Neural-network predictions for possibly hypothetical materials (not first-principles results)

[ML-r2SCAN] orthorhombic strontium manganese arsenide SrMn2As2 in Pnma (remark: without LO-TO splitting): top optical phonon = 250 cm⁻¹
[ML-r2SCAN] C10H15N9Zn in P-1: hole mass = 11 m_e